# Properties predicted by machine learning for materials that may not exist (not first-principles results)

compound & symmetry & method & predicted band gap with SOC [eV] \\
\hline
monoclinic Ti(SeO$_3$)$_2$ & P2$_1$/c & ML-HSE06 & 3.93 \\